| Crystal | Functional | Remark | Work of separation [J/m²] |
|---|---|---|---|
| VTc(111)/copper(111) interface, fit 2 | ML-r²SCAN+rVV10 | this method failed a lab check | 3.6 |
| scandium fluoride (110)/molybdenum diselenide (0001) interface, fit 2 | ML-r²SCAN+rVV10 | this method failed a lab check | 0.1 |
| Im-3 IrAs3(110) on Cmc21 Sr2Nb2O7(010) | ML-r²SCAN+rVV10 | this method failed a lab check | 0.8 |
| Co2MnSi(110)/dicalcium germanide (100) interface | ML-r²SCAN+rVV10 | this method failed a lab check | 1.6 |
| MgPSe3(0001)/arsenic telluride (100) interface | ML-r²SCAN+rVV10 | this method failed a lab check | 0.2 |
| Fm-3m ScSb(100) on R-3m Y2C(0001) | ML-r²SCAN+rVV10 | this method failed a lab check | 1.9 |
| Fm-3m BaF2(111) on C2/m Sr2Ru3O10(100), fit 2 | ML-r²SCAN+rVV10 | this method failed a lab check | 0.6 |
| ruthenium(10-10)/diiron boride (001) interface | ML-r²SCAN+rVV10 | this method failed a lab check | 5.6 |
| Pm-3m ScPd3(111) on Fm-3m Na2S(111) | ML-r²SCAN+rVV10 | this method failed a lab check | 0.8 |
| nickel monoaluminide (110)/Nb3B2(100) interface | ML-r²SCAN+rVV10 | this method failed a lab check | 3.8 |
| R-3m MoB2(10-14) on R-3c Al2O3(0001) | ML-r²SCAN+rVV10 | this method failed a lab check | 1.4 |
| gold(100)/copper selenophosphate (110) interface | ML-r²SCAN+rVV10 | this method failed a lab check | 1.0 |
| LaGa2(10-11)/beryllium oxide (11-20) interface | ML-r²SCAN+rVV10 | this method failed a lab check | 0.6 |
| HgCdO2(100)/MgPd(110) interface | ML-r²SCAN+rVV10 | this method failed a lab check | 1.9 |
| Fm-3m SrS(100) on Im-3m V(100) | ML-r²SCAN+rVV10 | this method failed a lab check | 1.4 |
| P4/mcc TaTe4(100) on Cmc21 Bi2GeO5(100) | ML-r²SCAN+rVV10 | this method failed a lab check | 0.3 |
| Ir2Si(001)/potassium chloride (100) interface | ML-r²SCAN+rVV10 | this method failed a lab check | 0.4 |
| V3Sn(100)/GST124(0001) interface | ML-r²SCAN+rVV10 | this method failed a lab check | 1.8 |
| scandium digermanide (010)/copper(100) interface, fit 3 | ML-r²SCAN+rVV10 | this method failed a lab check | 3.0 |
| boron phosphide (100)/Mg4Sb2O(001) (I4/mmm) interface, fit 2 | ML-r²SCAN+rVV10 | this method failed a lab check | 1.5 |
| TmAu(110)/scandium aluminate (100) interface | ML-r²SCAN+rVV10 | this method failed a lab check | 2.0 |
| P-3m1 MgCl2(0001) on I4/mmm Ba2ZrO4(001), fit 2 | ML-r²SCAN+rVV10 | this method failed a lab check | 0.2 |
| Ba3SnO(100)/titanium monosilicide (110) interface, fit 2 | ML-r²SCAN+rVV10 | this method failed a lab check | 1.6 |
| iridium oxide (100)/orthorhombic yttrium indium oxide (100) interface | ML-r²SCAN+rVV10 | this method failed a lab check | 2.9 |